# Neural-network predictions

We ran ML-HSE06+SOC on the Al₀.₁₂₅Ga₀.₈₇₅As₀.₃₇₅Sb₀.₆₂₅–Al₀.₃₁₂₅Ga₀.₆₈₇₅As₀.₈₁₂₅Sb₀.₁₈₇₅ heterointerface grown on InP(001) and found that its estimated first layer's gap is 0.81 eV. We ran ML-HSE06+SOC on the InGaSb (In content 37.5%)–CdTe heterointerface grown on AlAs₀.₁₈₇₅Sb₀.₈₁₂₅(001) and found that its estimated first layer's gap is 0.339 eV.